## ZrRu2O5 in Pmn21, (010) surface
ML-DFT-r2SCAN results
surface energy: 1.43 J/m²

## MgZnTi2O6 in #15
ML-DFT-r2SCAN results
ΔHf: -2.89 eV/atom

## La4SbS4I in Cmmm, (131) surface
ML-r²SCAN+D4 results
valence band maximum below the vacuum level: 4.19 eV

## Ca4Sn5Ge2 (1 0 0) surface in #10
ML-DFT-r2SCAN results
work function: 3.85 eV

## Cs5AsVO3 in #36
ML-r²SCAN+rVV10 results
estimated Eg: 0.09 eV

## Ag3PSe4 in #31, Se-site N
ML-r²SCAN with HSE06 band edges results
remark: further charges may be stable
transition level ε(−1/0) measured from the VBM: 0.14 eV

## Ba2V(BO3)2 in #1, 300 K
ML-r²SCAN+U results
phonon thermal conductivity of the isotopically pure crystal: 2.13 W/mK

## Rh with Cr in solid solution (750 K)
ML-DFT-r2SCAN results
grain boundary segregation free energy: -0.11 eV

## Ba3B2O6 in #139, O hopping between interstitial positions, ion charge: -2, path: the easiest
ML-HSE06 on a learned potential's paths results
migration barrier: 0.76 eV

## Y2HfTaSn2 in #139
ML-DFT-r2SCAN results
estimated Eg: 0.00 eV

## stack with a mixed oxide of barium (75%) and indium (25%) between amorphous SiO2 and amorphous HfO2
ML-DFT-r2SCAN results
remark: a learned potential made the glass; this method failed a lab check; the HfO2 is largely crystalline
ΔVth: -1.149 V

## AgBiP2Se6 bilayer
ML-r²SCAN+rVV10 results
remark: this method failed a lab check
work of adhesion: 0.262 J/m²

## Al3B3Mo2C2 in #221, B vacancy hopping, path: the easiest
ML-r²SCAN on a learned potential's paths results
migration barrier: 1.53 eV

## a-Hf0.89W0.11O2.11
ML-r²SCAN+rVV10 results
remark: a learned potential made the glass
energy of formation from the elements: -3.50 eV/atom

## a-Ge0.1Sb0.13Te0.77
ML-r²SCAN with HSE06's shift results
remark: a learned potential made the glass; this method failed a lab check
estimated Tauc gap: 0.53 eV

## amorphous SiO2/HfO2 with an oxide layer of 75% B and 25% Tc
ML-DFT-r2SCAN results
remark: a learned potential made the glass; this method failed a lab check; the HfO2 is largely crystalline
ΔVth: -0.252 V

## ZnAl2TiN4 in #121
ML-DFT-r2SCAN results
optical dielectric constant calculated with r2SCAN: 5.63

## BiSc(AlO3)2 in #148, Al-site Si, optimal growth conditions for forming the defect
ML-r²SCAN with HSE06 band edges results
remark: further charges may be stable
E_form (EF at midgap): 1.27 eV

## Mo3P on a GaAs (100) substrate
ML-r²SCAN with HSE06 band edges results
remark: this method failed a lab check
φBn: 0.69 eV

## ZrHI3 in #46
ML-evGW0 results
estimated Eg: 3.56 eV

## K2Ag2HgCl6 in C2/m
ML-r²SCAN+rVV10 results
effective mass of electrons: 0.58 m_e

## Ti3Se2 bilayer
ML-r²SCAN+rVV10 results
remark: this method failed a lab check
work of adhesion: 0.464 J/m²

## film of PtSe2 (0001) [P-3m1] on CuGaSe2 (110) [I-42d]
ML-r²SCAN+rVV10 with HSE06 band edges results
remark: this method failed a lab check
φBn: 0.68 eV

## LuZr3B2 in P6/mmm, (11-20) surface
ML-DFT-r2SCAN results
work function: 3.13 eV

## Mg2V4O9 (1 -1 2) surface in #2
ML-DFT-r2SCAN results
work function: 4.28 eV

## C10H10O5Ba in #2
ML-r²SCAN+rVV10 results
effective mass of electrons: 6.3 m_e

## Ti4MnSi3 in #140
ML-DFT-r2SCAN results
K0: 144 GPa

## amorphous Fe0.55W0.1B0.35 alloy
ML-DFT-r2SCAN results
remark: a learned potential made the glass
energy of formation from the elements: 0.01 eV/atom

## junction between La0.5Bi0.5Ga0.5In0.5O3 and LaScO3 grown on LaAlO3(001)
an ML model of a dielectric-dependent hybrid + spin-orbit coupling results
remark: this method failed a lab check
conduction-band edge of LaScO3 above that of La0.5Bi0.5Ga0.5In0.5O3: 1.43 eV

## Mg2HgZn2Se5 in I-4m2
ML-DFT-r2SCAN results
effective mass of electrons: 0.152 m_e

## Tb2SiO4Te in Pbcm
ML-DFT-r2SCAN results
remark: without LO-TO splitting
highest Γ-point phonon frequency: 963 cm-1

## Ni3Si gate on a-Al2O3
ML-DFT-r2SCAN results
remark: a learned potential made the glass
unrelaxed Wad: 1.30 J/m²